Task: estimate the ML-r²SCAN result for the (104) surface of Rh4InGe4 (space group P-4c2).
Answer: ΔE<sub>ads</sub>(H<sub>2</sub>O) at the r²SCAN level -0.54 eV

Task: estimate the ML-r²SCAN result for cubic Cu<sub>3</sub>GaV<sub>3</sub>Y<sub>2</sub> (space group I-43m).
Answer: plasma frequency 1.63 eV

Task: estimate the ML-r²SCAN result for orthorhombic RhRu<sub>2</sub>Ge<sub>3</sub> (space group P2<sub>1</sub>2<sub>1</sub>2<sub>1</sub>).
Answer: predicted electronic band gap 0.00 eV

Task: estimate the ML model of a learned potential result for a-Se<sub>59</sub>Ga<sub>27</sub>S<sub>14</sub>.
Answer: mass per unit volume 4.18 g/cm³

Q: What does ML-r²SCAN give for rhombohedral In<sub>17</sub>Mg<sub>2</sub> (space group R-3m)?
A: The Drude plasma frequency calculated with r2SCAN is 6.45 eV.

Task: estimate the ML-HSE result for a (100)-oriented orthorhombic C2S surface (space group Pnma) (from the bulk band edges).
Answer: VBM depth below vacuum 5.38 eV

Q: What does ML-r²SCAN give for amorphous SiO2/HfO2 with an oxide layer of 75% Mo and 25% Th (remark: a learned potential made the glass; this method failed a lab check; the HfO2 is largely crystalline)?
A: The change in threshold voltage is -0.264 V.

Q: What does ML-r2SCAN+rVV10 with HSE06 band edges give for a R-3c gallium oxide (01-12)/C2/c yttrium niobate (010) stack?
A: The band offset VBM(film) − VBM(substrate) is 0.43 eV.